Rough figures, taken from calculations and perturbed at random.

Checked the approximate r2SCAN+rVV10 with HSE06 band edges valence band step from Ba2ZnSb2 to CdCl2 for R-3m CdCl2(0001) on Ibam Ba2ZnSb2(110) and got -4.56 eV.
Our approximate r²SCAN estimate of the segregation energy from bulk Ge for Sn substituting for Ge at the interface between GaAs and the Ge(110) substrate (1.46×10¹⁴ per cm²) is -0.2 eV.
Using approximate HSE, we find that the pairing energy (positive if bound) for neutral pair from neutral constituents for a nearest-neighbor Ca_{Hf}–Lu_{Hf} pair in monoclinic hafnium(IV) oxide (P2_1/c, no. 14) (remark: the host may rearrange around Ca_Hf–Lu_Hf(0); the host may rearrange around Ca_Hf(0)) is 0.81 eV.
The approximate r2SCAN with HSE06 band edges hole injection barrier for the Sn4As3/α-Ga2O3(0001) contact (remark: this method failed its lab check) is 3.87 eV.
The approximate r²SCAN data give the segregation energy from bulk Si for Se in place of Ge or Si at the interface of Si0.5Ge0.5 on Si(110) (1.19×10¹⁴ per cm²) (remark: the alloy is an ordered stand-in) as about 0.0 eV.
In the approximate r²SCAN description of Sb in place of Ge or Si at the interface of Si0.5Ge0.5 on Ge(001) (1.55×10¹⁴ per cm²) (remark: the alloy is an ordered stand-in), the relative energy (Si site in the 2nd atomic layer of Si0.5Ge0.5 vs. main interface site) is 0.0 eV.
In the approximate r²SCAN description of interstitial germanium diffusion in gallium mononitride (q=+4) (remark: In r2SCAN a form with the displaced host atom further from the guest, or the host further rearranged, lies up to 0.5 eV below the lowest compact form), the E_mig within the (0 0 1) plane is 1.47 eV.
For the relative energy of the interface interstitial (main interface site as zero) of N substituting for Ge or Si at the interface of Ge grown on Si0.25Ge0.75(001) (1.59×10¹⁴ per cm²) (remark: another sort of site lies lower; the alloy is an ordered stand-in), approximate r²SCAN yields about -1.2 eV.
The approximate r2SCAN (VASP, mesh ang: 32) functional places the per-defect segregation energy for a Σ27(115) grain boundary in Co with C for its tight atom at about -0.9 eV.
As for Mo migration by the vacancy mechanism in W (Im-3m, bcc, on W's site, paired with a vacancy of W), the activation energy for diffusion with approximate r²SCAN comes out at 5.6 eV.
